# Output of a DFT surrogate for real and hypothetical materials

Compound; Space group; Theory; Estimated E_gap [eV]
Ba2Mg2As2O; I4/mmm; ML-HSE06; 1.22
Ce(SeO4)(OBi); P21/c; ML-HSE06; 3.32
TlAgCaF6; P42nm; ML-HSE06; 2.57
SrThAg2Te3S; P2/m; ML-HSE06; 1.37
Ca6Mg6Si5Ge3; Cmm2; ML-HSE06; 0.00
Ca2PAt; R-3m; ML-HSE06; 2.28
MnOsCl6; P-31m; ML-HSE06; 1.47
OsAl2; I4/mmm; ML-HSE06+D3; 0.92